Estimates for ideal, clean interfaces

Crystal; Method; Remark; Work of interfacial separation [J/m²]
orthorhombic ZrPtGe (100) on tetragonal Cu2CdSnS4 (001); ML-estimated r2SCAN+rVV10; this method failed a lab check: work of separation; 2.77